* Mn2FAl2 in I4/mmm, (103) surface: ML-r2SCAN vacuum work function 4.07 eV
* orthorhombic BiCuZrS4 in #74, (010)-oriented surface: ML-r2SCAN+rVV10 ionization potential 5.22 eV
* orthorhombic strontium aluminum fluoride in #47: ML-r2SCAN effective mass (holes) 7.2 m_e
* SrPdIn5 in P4/mmm: ML-PBEsol shear elastic modulus 27.6 GPa
* cubic lithium chromium oxide in #227: ML-HSE06 high-frequency relative permittivity 4.12
* crystalline NbSnN2/amorphous ZrO2 stack, with 2 O/nm² at the interface: ML-r2SCAN (remark: a learned potential made the glass) ideal work of separation with unrelaxed surfaces 2.96 J m-2
* glassy 64Al2O3–36Ta2O5 (mol%): ML-HSE06 (remark: a learned potential made the glass) estimated bandgap energy with band tails included 4.98 eV
* orthorhombic FeSc3O6 in #33, neutral vacant oxygen site, O-rich conditions: ML-r2SCAN+U formation energy E_f 4.85 eV